Machine-learning estimates, not calculations

Within ML-estimated HSE06, substitutional lithium on the hafnium sublattice next to niobium on the hafnium site in monoclinic HfO2 (remark: shallow levels aren't counted) is found to have a +1/0 transition level relative to the CBM (downward) of 4.77 eV. The P_Si substitutional defect and Pd substituting for Si on neighbouring sites in diamond cubic Si (Fd-3m) was studied in estimated HSE06 (remark: shallow levels aren't counted), where its (0/-1) level measured from the valence band maximum equals 1.01 eV. Cr interstitial in charge state +3 in InP (zinc-blende) was studied in ML-predicted r2SCAN, where its migration enthalpy equals 1.54 eV. Within ML-predicted HSE06, Hf substituting for Si directly beside Be at an interstitial site in alpha-quartz SiO2 (P3221) is found to have an equilibrium binding energy at the conduction band's bottom of 0.63 eV. Within ML-HSE06, Ni on B's site next to Sb on B's site in BN (F-43m) is found to have a binding energy (positive if they attract) (between neutral defects) of 4.15 eV. The Fe_Mo-Zr_Mo pair in bulk 2H-MoS2 was studied in estimated HSE06, where its charge-neutral pair binding energy equals 0.14 eV. A nearest-neighbor pair of Li substituting for Al and Cl at an O site in α-Al2O3 was studied in ML-estimated HSE06 (remark: shallow levels aren't counted), where its 0/-1 level relative to the VBM equals 1.36 eV. Within surrogate HSE06, a nearest-neighbor pair of silver on the cadmium site and silver at a cadmium site in zinc-blende CdTe (F-43m) is found to have a binding energy in the neutral charge state of 0.17 eV. A complex of the N interstitial and a single Ca atom replacing Zn at nearest-neighbour separation in ZnTe (F-43m) was studied in ML-predicted HSE06 (remark: shallow levels aren't counted), where its ε(0/-1) referenced to the valence band edge equals 0.56 eV. Within ML-estimated HSE06, a Ni_i interstitial next to an extra, interstitial O atom in cubic Y2O3 is found to have a binding energy (attraction positive) for Ni_i(+2) + O_i(-2) → Ni_i–O_i(0) of 1.67 eV. A H atom at an interstitial site beside a Fe atom at an interstitial site in diamond was studied in ML-HSE06, where its binding energy (attraction positive) for Fe_i(+1) + H_i(+1) → Fe_i–H_i(+2) equals 0.43 eV. Within estimated HSE06, Sr in place of one B atom paired with a N interstitial in zinc-blende BAs is found to have a binding energy (positive if they attract) (between neutral defects) of 1.14 eV.